Surrogate-model predictions

scandium (0001) on top of calcium oxide (001); ML-r²SCAN+rVV10 (remark: this method failed a lab check: a work of adhesion's change between two substrates); ideal work of separation (W_sep): 1.07 J m-2